Source of all values: a machine-learned model estimating the named method's output, not calculations or measurements. Some random noise has been added.

With exchange and correlation described by surrogate HSE06 hybrid DFT, the binding energy (positive if they attract) (between neutral defects) for the Au–In complex (Au_Si–In_Si) in elemental silicon is 0.7 eV.
When P on a host lattice site at the plane of contact between Na (bcc) and Si(110) (remark: an idealized interface) is treated with surrogate r2SCAN meta-GGA, the interface segregation energy is -2.1 eV.
At the surrogate HSE06 hybrid DFT level, the Eb (energy released on pairing) for neutral defects for a defect pair of N on a lattice site and Al on a lattice site (N_Ge–Al_Ge) in α-Ge is about 1.7 eV.
If surrogate r2SCAN meta-GGA is used for the Au interstitial where Yb (fcc) meets Ge(110) (remark: an idealized interface), the resulting best-site segregation energy is about -3.3 eV.
Going by surrogate HSE06 hybrid DFT, the pairing energy (energy released on pairing) for neutral defects for the complex formed by a Ru interstitial and substitutional Ru in α-Ge should be about 1.1 eV.
Going by surrogate r2SCAN meta-GGA, the dopant segregation energy (positive if the dopant prefers the semiconductor interior to every interface site) for an interstitial vanadium atom at the buried interface of Nb$_{2}$Se$_{3}$-covered Si(110) (remark: an idealized interface) should be about -1.99 eV.
With exchange and correlation described by surrogate HSE06 hybrid DFT, the complex binding energy for neutral pair from neutral constituents (energy cost of separating the pair) for Cd on Si's site next to Ta on Si's site in diamond cubic Si (Fd-3m) is about 1.6 eV.
In the case of Hf on Al's site next to interstitial Co in theta-Al2O3 (C2/m), the E$_{bind}$ (neutral pair from neutral constituents, > 0 is attractive) from surrogate HSE06 hybrid DFT is 1.0 eV.
The short answer is that the surrogate r2SCAN meta-GGA energy of segregation (dopant at the optimal interface site minus dopant in the semiconductor) for one Se atom in place of a host Si atom at the Cr$_{3}$Ge/SiGe(001) interface (remark: an idealized interface) is about -2.2 eV.
Note on Fe on Si's site next to Pd on Si's site in zinc-blende SiGe (F-43m, an ordered alloy): association energy (positive = bound) for neutral pair from neutral constituents with surrogate HSE06 hybrid DFT is 0.6 eV.
Evaluating the work of separation for MoSi$_{2}$(101) (molybdenum disilicide type) coated with W(110), with Cl at an areal density of 4.9 nm^-2 at the boundary (remark: not checked against measurements) with surrogate r2SCAN meta-GGA gives about 1.04 J m-2.
Evaluating the work of separation after relaxation for an overlayer of Pd(111) on HfO$_{2}$(111) (baddeleyite structure) with an amount of F equivalent to 0.87 ML at the buried interface (remark: this method failed a lab check: a work of adhesion's change between two substrates) with surrogate r2SCAN+rVV10 gives 1.6 J m-2.
Note on an extra W atom between lattice sites at the boundary between Si(001) and a film of Zr$_{0.6}$Tm$_{0.4}$O$_{1.54}$N$_{0.17}$ (remark: an idealized interface; a learned potential made the glass): bulk-to-interface segregation energy with surrogate r2SCAN meta-GGA is about -5.0 eV.
